Formula; Space group; Functional; Hole mass [m_e]
SrLaHfTaO7; Imma; ML-DFT (r2SCAN); 2.21